Estimates from a network trained on simulations for known or invented materials (not calculations).

monoclinic K3USn2Te6 [No. 12] by ML-r2SCAN+rVV10 → hole effective mass m_p* 1.0 m_e
monoclinic RaSrSiS4 [No. 11] by ML-r2SCAN+rVV10 → hole effective mass m_p* 1.0 m_e